A fitted model's guesses for materials that may not exist (not first-principles results):

crystal  symmetry  theory  low-frequency dielectric constant
GdInO3  Pnma  ML-r2SCAN+U, with HSE06's ε∞  26.1